Estimates, from a fitted model

Each compound, then its ML-estimated ε_∞
Eu₃Ag₈Sn₃P₂S₁₈ is 6.1
Ni₀.₉₆Fe₀.₀₄Se₂ is 15.4
AlSeI₇ is 5.6
IO₀.₄₁S₀.₆ is 5.0
In₃As₂.₆₄P₀.₃₆ [F4̄3m, no. 216] is 11.9
Al₀.₀₈Ga₁.₉₂O₃ is 3.55
CuS₁.₄₆Te₀.₅₄ is 9.3
Sm2BaO4 is 4.14
Hg₂InSbS₅ is 8.0
CoS₂O₅ [C2/c, no. 15] is 3.05
CsRb₂CoBr₅ is 2.77
VAsO₄ [Pnma, no. 62] is 3.97
YAl2AsSeO10 is 2.93
Rb₂HfSi₆O₁₅ is 2.48
TeCl2 is 5.0
Br₆HgK₄ is 2.81
GeV₄O₈ is 5.9
FeAs₃ is 25.1
NaPrTiO₄ is 4.23
Si₀.₄Ge₀.₆O₂ is 2.67
TiEuTeO6 is 4.27
Li₄Ca₃Ge₂N₆ is 4.79
Sb2Se2.76S0.24 is 15.1
Au0.3C0.7 [Fd-3m] is 7.1